Estimates, from a fitted model

Each compound, then its ML-estimated volume modulus [gigapascals]
La2Zn3Cr2P8 is 80
KHgZn2F7 [Fd-3m] is 70
I6NaSb is 11
BaGa2N2O7 is 44
BaSbTe2F is 26
Na6Mn3Sb2S14 is 27
Nd2Si3Ni2 is 110
Na3InF6 (sodium hexafluoroindate) is 42
gallium cobalt phosphide GaCo4P12 is 150
GaAsO2.8Se1.2 is 32
Na(FeAs3)4 is 110
samarium europium oxide SmEuO3 is 140
K2Tl1.5Na0.5IrS4 is 25
K4I2O is 16
Ir0.89Ru0.11 is 340
Eu0.48Fe0.52 intermetallic is 33
thallium chromium telluride TlCrTe2 is 37
LaTmCd3P4 is 65
Hg0.93Mg0.07O is 61
potassium yttrium oxide KYO2 is 80
PrCrH6O6 is 64
PdH0.96Ge0.04 is 150
Cs4Ga2Ni6HgSe12 is 28
SrTiF6 (strontium hexafluorotitanate) is 46
Na0.2Ag0.8CdZn2F7 is 80
calcium strontium zirconium oxide CaSrZr2O6 is 150
Ta0.63BW0.37 is 330
HfWPd8 intermetallic is 200
holmium cobalt oxide HoCo2O4 is 180
Fe(BrO3)3 is 33
Zr2TaO2F9 is 72
Yb2Ni2BPt3 is 170